Surrogate-model predictions

Task: estimate the ML-estimated r2SCAN+rVV10 result for Mo(110) on top of PtAs2(110) (remark: this method failed a lab check: work of separation).
Answer: work of interfacial separation 3.6 J/m²

Task: estimate the ML-estimated r2SCAN+rVV10 result for MgAl2O4(100) on top of Ba2ZnO3(001).
Answer: work of interfacial separation 2.14 J/m²

Task: estimate the ML-estimated r2SCAN+rVV10 result for Pm-3m KNiF3(100) on P42/nmc HfO2(001).
Answer: work of interfacial separation 1.1 J/m²

Q: What does ML-estimated r2SCAN+rVV10 give for I41md TaP(001) on Cmcm CaSO4(010) (remark: this method failed a lab check: work of separation)?
A: The work of interfacial separation is 0.87 J/m².